According to ML-DFT (r2SCAN), the gadolinium iridium oxide Gd2IrO5 (C2/m) has an estimated electronic band gap of 0.08 eV.

At the ML-DFT (r2SCAN) level, the calcium actinium indium germanide Ca4AcInGe7 (C2/c) shows an estimated electronic band gap of 0.00 eV.

According to ML-r²SCAN+rVV10, AlSi2Bi (Pmm2) has an estimated electronic band gap of 0.00 eV.

At the ML-DFT (r2SCAN) level, Ta2CrGa7Cu49 intermetallic (P4_2/m) shows an estimated electronic band gap of 0.00 eV.

At the ML-optB86b-vdW level, BaSrOSe (Pca2_1) shows an estimated electronic band gap of 2.08 eV.

According to ML-DFT (r2SCAN), GeNa6Al2 (Amm2) has an estimated electronic band gap of 0.00 eV.

At the ML-DFT (r2SCAN) level, WMn3Ni12 intermetallic (Im-3m) shows an estimated electronic band gap of 0.00 eV.

At the ML-r²SCAN+U level, RbCrMoWS4O4 (C2/m) shows an estimated electronic band gap of 1.56 eV.

According to ML-DFT (r2SCAN), MgCdGe2O6 (C2/c) has an estimated electronic band gap of 2.82 eV.

According to ML-DFT (r2SCAN), HfPtAlGa (C2/m) has an estimated electronic band gap of 0.00 eV.

At the ML-DFT (r2SCAN) level, Zn16GaNi4Ir4 intermetallic (P6_3/mmc) shows an estimated electronic band gap of 0.00 eV.

According to ML-r²SCAN+rVV10, C12H10N4 (P2_1/c) has an estimated electronic band gap of 2.98 eV.

At the ML-r²SCAN+U level, the cobalt aluminum oxide Co3AlO6 (Ia-3) shows an estimated electronic band gap of 2.24 eV.

At the ML-DFT (r2SCAN) level, CsBaMgInO8 (P2_1) shows an estimated electronic band gap of 3.05 eV.

At the ML-r²SCAN+rVV10 level, Cs2KPaSe4 (P2/m) shows an estimated electronic band gap of 1.37 eV.

At the ML-DFT (r2SCAN) level, WPd2Ag (Cc) shows an estimated electronic band gap of 0.00 eV.